{"compound": "CeZr2Ta2V15B36", "space_group": "P-3m1, #164", "method": "ML-r²SCAN", "spectral reflectance R(λ) at 633 nm [%]": 55.8}
{"compound": "YMg4Al2", "space_group": "P42/mnm, #136", "method": "ML-r²SCAN", "spectral reflectance R(λ) at 633 nm [%]": 66.6}
{"compound": "SrPdTa2", "space_group": "Cmcm, #63", "method": "ML-r²SCAN", "spectral reflectance R(λ) at 633 nm [%]": 51.3}
{"compound": "Ti4ZnAlN2", "space_group": "P-6m2, #187", "method": "ML-r²SCAN", "spectral reflectance R(λ) at 633 nm [%]": 50.1}
{"compound": "CaAu5Al2", "space_group": "Immm, #71", "method": "ML-r²SCAN", "spectral reflectance R(λ) at 633 nm [%]": 75.5}
{"compound": "Fe3Au", "space_group": "Pnma, #62", "method": "ML-r²SCAN", "spectral reflectance R(λ) at 633 nm [%]": 59.0}
{"compound": "Al3ZnNi6SnPd12", "space_group": "P4/mmm, #123", "method": "ML-r²SCAN", "spectral reflectance R(λ) at 633 nm [%]": 64.7}
{"compound": "Pr2Co3NiPd2", "space_group": "P4/mmm, #123", "method": "ML-r²SCAN", "spectral reflectance R(λ) at 633 nm [%]": 55.2}
{"compound": "VPt6Rh", "space_group": "P4/mmm, #123", "method": "ML-r²SCAN", "spectral reflectance R(λ) at 633 nm [%]": 73.2}
{"compound": "V2RhC", "space_group": "P63/mmc", "method": "ML-r²SCAN", "spectral reflectance R(λ) at 633 nm [%]": 66.5}
{"compound": "ScTa4S8", "space_group": "P63/mmc, #194", "method": "ML-r²SCAN", "spectral reflectance R(λ) at 633 nm [%]": 33.2}
{"compound": "LaSr5Se6", "space_group": "P4mm, #99", "method": "ML-r²SCAN", "spectral reflectance R(λ) at 633 nm [%]": 9.7}
{"compound": "Mg2ZnCu", "space_group": "P2/m, #10", "method": "ML-r²SCAN", "spectral reflectance R(λ) at 633 nm [%]": 82.6}
{"compound": "BaSrSi2", "space_group": "Amm2, #38", "method": "ML-r²SCAN", "spectral reflectance R(λ) at 633 nm [%]": 37.1}
{"compound": "Zr2Co2Zn3", "space_group": "P21/c", "method": "ML-r²SCAN", "spectral reflectance R(λ) at 633 nm [%]": 57.0}
{"compound": "ErPt2As", "space_group": "Pnma, #62", "method": "ML-r²SCAN", "spectral reflectance R(λ) at 633 nm [%]": 47.1}
{"compound": "MgAs6Bi", "space_group": "P4/mmm, #123", "method": "ML-r²SCAN", "spectral reflectance R(λ) at 633 nm [%]": 60.0}
{"compound": "SrPd5Mn7", "space_group": "Imm2, #44", "method": "ML-r²SCAN", "spectral reflectance R(λ) at 633 nm [%]": 53.8}
{"compound": "Mg3Ga11Ag3Ir10", "space_group": "P-62m, #189", "method": "ML-r²SCAN", "spectral reflectance R(λ) at 633 nm [%]": 55.1}
{"compound": "Hf15Pd5Au4", "space_group": "Cmcm, #63", "method": "ML-r²SCAN", "spectral reflectance R(λ) at 633 nm [%]": 55.5}
{"compound": "Zr2Co3AuTe2", "space_group": "Cmcm, #63", "method": "ML-r²SCAN", "spectral reflectance R(λ) at 633 nm [%]": 48.8}
{"compound": "Hf2TiPtCu2Al3", "space_group": "Amm2", "method": "ML-r²SCAN", "spectral reflectance R(λ) at 633 nm [%]": 54.0}
{"compound": "Mg2Pd2Sn3", "space_group": "Cmmm, #65", "method": "ML-r²SCAN", "spectral reflectance R(λ) at 633 nm [%]": 69.4}
{"compound": "La3Rh2Si3", "space_group": "Cmcm, #63", "method": "ML-r²SCAN", "spectral reflectance R(λ) at 633 nm [%]": 47.3}
{"compound": "La12Y3In", "space_group": "P4/mmm, #123", "method": "ML-r²SCAN", "spectral reflectance R(λ) at 633 nm [%]": 69.0}
{"compound": "Rh14AlTi", "space_group": "Fmm2, #42", "method": "ML-r²SCAN", "spectral reflectance R(λ) at 633 nm [%]": 75.9}
{"compound": "Ca2Ni4GaP3", "space_group": "P-4m2, #115", "method": "ML-r²SCAN", "spectral reflectance R(λ) at 633 nm [%]": 54.7}
{"compound": "Rb2TlCd4F12", "space_group": "Im-3m, #229", "method": "ML-r²SCAN", "spectral reflectance R(λ) at 633 nm [%]": 6.4}
{"compound": "Sr2NiZn6Ag", "space_group": "R-3m, #166", "method": "ML-r²SCAN", "spectral reflectance R(λ) at 633 nm [%]": 62.7}
{"compound": "Mg4Ga3In", "space_group": "P4/mmm, #123", "method": "ML-r²SCAN", "spectral reflectance R(λ) at 633 nm [%]": 81.1}
{"compound": "Sb3RhAg2In3", "space_group": "Cmcm", "method": "ML-r²SCAN", "spectral reflectance R(λ) at 633 nm [%]": 64.1}
{"compound": "Gd3As2P4Rh6", "space_group": "I4/mmm, #139", "method": "ML-r²SCAN", "spectral reflectance R(λ) at 633 nm [%]": 51.3}